Tm3La2As (P-3m1, #164) | ML-r²SCAN+rVV10 | interband ε2 at 2 eV 16.7